# Estimates from a network trained on simulations for materials that may not exist

Task: estimate the ML-HSE06 + spin-orbit coupling result for the In0.75Al0.25P0.75Sb0.25/In0.125Al0.5625Ga0.3125Sb heterojunction grown on GaSb(001) (remark: this method failed a lab check).
Answer: valence-band edge of the first layer above that of the second layer -0.40 eV

Task: estimate the ML-HSE06 + spin-orbit coupling result for the Si0.46875Ge0.53125/In0.25Al0.25Ga0.5P0.5625Sb0.4375 heterojunction grown on Si0.03125Ge0.96875(001) (remark: this method failed a lab check).
Answer: valence-band edge of the first layer above that of the second layer -0.06 eV

Task: estimate the ML-HSE06 + spin-orbit coupling result for the Si/Si0.59375Ge0.40625 heterojunction grown on Ge(110) (remark: this method failed a lab check).
Answer: valence-band edge of the first layer above that of the second layer -0.21 eV

Task: estimate the ML-HSE06 + spin-orbit coupling result for the Si0.5625Ge0.4375/Si0.4375Ge0.5625 heterojunction grown on Si(001) (remark: this method failed a lab check).
Answer: valence-band edge of the first layer above that of the second layer -0.13 eV